Predictions of a model fitted to DFT for known or invented materials.

formula & functional & remark & Young's modulus [GPa] \\
\hline
amorphous Al39Y26Se21B14 oxide & ML-r²SCAN+rVV10 & a learned potential made the glass & 91 \\